ML-r2SCAN with hybrid band edges predicts that the a-Ti0.8Mg0.2Se1.8/4H-SiC interface (remark: a learned potential made the glass; this method failed a lab check) has a CBO (barrier for electrons) of 0.1 eV.